# Surrogate-model predictions for known or invented materials (not calculations)

crystalline CuMo on top of a-ZrO2, with 7 O/nm² at the interface
functional: ML-r2SCAN
remark: a learned potential made the glass
unrelaxed work of separation: 2.7 J/m²

Sc3Mg on top of a-Al2O3, with 7 O/nm² at the interface
functional: ML-r2SCAN
remark: a learned potential made the glass
unrelaxed work of separation: 2.7 J/m²

crystalline YAuN2 on amorphous HfO2
functional: ML-r2SCAN
remark: a learned potential made the glass
unrelaxed work of separation: 2.1 J/m²

Ru3Bi on top of a-Al2O3
functional: ML-r2SCAN
remark: a learned potential made the glass
unrelaxed work of separation: 0.2 J/m²

crystalline TaAlN2 on top of a-SiO2
functional: ML-r2SCAN
remark: a learned potential made the glass
unrelaxed work of separation: 1.6 J/m²

Co3Pt on top of a-ZrO2, with 2 O/nm² at the interface
functional: ML-r2SCAN
remark: a learned potential made the glass
unrelaxed work of separation: 2.3 J/m²

PdRu on top of a-SiO2
functional: ML-r2SCAN
remark: a learned potential made the glass
unrelaxed work of separation: 0.4 J/m²

largely disordered Al3Hf on amorphous ZrO2
functional: ML-r2SCAN
remark: a learned potential made the glass
unrelaxed work of separation: 2.5 J/m²

largely disordered Sc3Ni on amorphous Al2O3
functional: ML-r2SCAN
remark: a learned potential made the glass
unrelaxed work of separation: 4.5 J/m²

Ru3Be on top of a-HfO2
functional: ML-r2SCAN
remark: a learned potential made the glass
unrelaxed work of separation: 2.5 J/m²

BeMo on top of a-ZrO2
functional: ML-r2SCAN
remark: a learned potential made the glass
unrelaxed work of separation: 3.0 J/m²

crystalline Ag3Re on amorphous HfSiO4 with 2 O/nm² between them
functional: ML-r2SCAN
remark: a learned potential made the glass
unrelaxed work of separation: 1.1 J/m²